Machine-learning estimates, not calculations

## silicon carbide (110) [F-43m] covered by Cu2SiS3(010)
estimated r²SCAN+rVV10 results
ideal work of separation: 1.7 J/m²

## cobalt aluminide (100) covered by molybdenum(110)
estimated r²SCAN+rVV10 results
ideal work of separation: 5.7 J/m²